compound & space group & system & method & result \\
\hline
Ga3BAs4 & No. 215 & - & ML-DFT (r2SCAN) & electronic permittivity 11.6 \\
Li9LaCd3SiAsPd2 & No. 166 & - & ML-DFT (r2SCAN) & bulk modulus 48.1 GPa \\
HfRh7As2 & C2 & (13-1) surface & an ML model of the study of adsorption in HSE06+D4 (starting from r2SCAN's structures) & adsorption energy of S by HSE06+D4 -2.50 eV \\
Sn2Pb2Pd5 & No. 64 & (001) facet & ML-r2SCAN+rVV10 & work function 4.36 eV \\
Sn3RhCa & No. 107 & (107) facet & ML-r2SCAN+rVV10 & work function 4.07 eV \\
Cu3Rh2Ba8 & No. 12 & one copper and one rhodium atom with their lattice sites swapped, charge: 0 & ML-DFT (r2SCAN) & energy to exchange two nearby atoms -0.03 eV \\
V2B2O5 & No. 14 & (012) facet, from the bulk band edges & ML-r2SCAN+U & ionization energy 3.83 eV \\
AlGa2PS3 & Cm & temperature: 300 & ML-r2SCAN+rVV10 & mean lattice thermal conductivity with one isotope of each element at 300 K by the Boltzmann equation in r2SCAN 19.7 W/(m K) \\